Values estimated by a neural network (not first-principles results).

Within ML-r2SCAN meta-GGA, the Cs₅AgTi₂O₇ (010) surface [No. 15] is found to have a surface energy of 0.25 J/m².
the TiBN₂ (101) surface [No. 4] was studied in ML-r2SCAN meta-GGA, where its surface energy equals 1.44 J/m².